Estimated by a model fitted to DFT

surrogate HSE06 run on baddeleyite (ZrO2), nearest-neighbour pair of Ge occupying one Zr site and Lu substituting for Zr finished: defect-pair binding energy for Ge_Zr(0) + Lu_Zr(-1) → Ge_Zr–Lu_Zr(-1) = 0.22 eV
ML-HSE06 run on fluorite CaF2, Li at an interstitial site next to an extra Co atom between lattice sites finished: energy gain upon Co_i(-1) + Li_i(+1) → Co_i–Li_i(0) = 1.03 eV